# Machine-learning estimates for known or invented materials (not calculations)

Calculations on CdSeO4·H2O [P21/c] with ML-r²SCAN (remark: without LO-TO splitting) yield a highest Γ-point phonon frequency of 3358 cm-1.

Calculations on Li$_{4}$HfZr$_{2}$MnO$_{14}$ [#12] with ML-r2SCAN+U (remark: without LO-TO splitting) yield a highest Γ-point phonon frequency of 973 cm-1.